Surrogate-model predictions

With ML-predicted r2SCAN+rVV10, we obtain for a Ta$_{2}$Si(101) [I4/mcm]/TaN(100) [Fm-3m] stack a work of separation W$_{sep}$ of 3.59 J m-2.
Calculations on a ThIr$_{5}$(10-10) [P6/mmm]/NbAs$_{2}$(20-1) [C2/m] stack with ML-predicted r2SCAN+rVV10 yield a work of separation W$_{sep}$ of 3.28 J m-2.
Calculations on a Tl(0001) [P6$_{3}$/mmc]/ScNi$_{2}$(111) [Fd-3m] stack with ML-predicted r2SCAN+rVV10 yield a work of separation W$_{sep}$ of 2.18 J m-2.
With ML-predicted r2SCAN+rVV10, we obtain for a MoC(10-10) [P-6m2]/YAg(110) [Pm-3m] stack a work of separation W$_{sep}$ of 3.39 J m-2.
Calculations on a SrHg(111) [Pm-3m]/HfSe$_{3}$(001) [P2$_{1}$/m] stack with ML-predicted r2SCAN+rVV10 (remark: this method failed a lab check: work of separation) yield a work of separation W$_{sep}$ of 1.58 J m-2.
Calculations on a PtTe$_{2}$(0001) [P-3m1]/CaTi$_{2}$O$_{4}$(010) [Cmcm] stack with ML-predicted r2SCAN+rVV10 yield a work of separation W$_{sep}$ of 1.16 J m-2.
With ML-predicted r2SCAN+rVV10, we obtain for P42/mnm RuO2(101) on Fm-3m LaSe(100) a work of separation W$_{sep}$ of 2.77 J m-2.
With ML-predicted r2SCAN+rVV10, we obtain for P6/mmm YbSi2(10-11) on Pnma PtGe(101) a work of separation W$_{sep}$ of 2.21 J m-2.
With ML-predicted r2SCAN+rVV10, we obtain for a HfGeO$_{4}$(001) [I4$_{1}$/a]/ZrO$_{2}$(100) [P4$_{2}$/nmc] stack a work of separation W$_{sep}$ of 2.5 J m-2.
Calculations on a CuSe$_{2}$(101) [Pnnm]/CuAlO$_{2}$(10-10) [P6$_{3}$/mmc] stack with ML-predicted r2SCAN+rVV10 (remark: this method failed a lab check: work of separation) yield a work of separation W$_{sep}$ of 0.4 J m-2.
With ML-predicted r2SCAN+rVV10, we obtain for a film of Li(110) on Sr-terminated SrVO$_{3}$(001) (remark: this method has passed no lab check, and failed one on pairs that react) a work of separation W$_{sep}$ of 0.9 J m-2.
Calculations on a ScPd$_{3}$(100) [Pm-3m]/LaZn$_{5}$(0001) [P6/mmm] stack with ML-predicted r2SCAN+rVV10 yield a work of separation W$_{sep}$ of 3.49 J m-2.
Calculations on an Au(111) [Fm-3m]/Ba$_{2}$TiO$_{4}$(10-1) [P2$_{1}$/c] stack with ML-predicted r2SCAN+rVV10 (remark: this method failed a lab check: work of separation) yield a work of separation W$_{sep}$ of 0.92 J m-2.
Calculations on a Cr(100) [Im-3m]/Fe(110) [Im-3m] stack with ML-predicted r2SCAN+rVV10 yield a work of separation W$_{sep}$ of 3.98 J m-2.
With ML-predicted r2SCAN+rVV10, we obtain for an AgLaOS(102) [P4/nmm]/RuAl$_{2}$(001) [Fddd] stack a work of separation W$_{sep}$ of 1.46 J m-2.
With ML-predicted r2SCAN+rVV10, we obtain for a TbMg(110) [Pm-3m]/SmSI(0001) [R-3m] stack (remark: this method failed a lab check: work of separation) a work of separation W$_{sep}$ of 0.73 J m-2.